ML-r2SCAN+rVV10 predicts that the (110) surface of ordered ThTe0.5S2.5 in Cmcm has an IP of 5.77 eV.
ML-r2SCAN+rVV10 gives the (001) surface of CuAl5Te8 in C2 an IP of 5.28 eV.
ML-r2SCAN+rVV10 predicts that the (101) surface of Ba2LiSbO in P4/mmm has an IP of 2.36 eV.
ML-r2SCAN+U gives the (101) surface of Cu2Hg3O5 in C2/m an IP of 5.81 eV.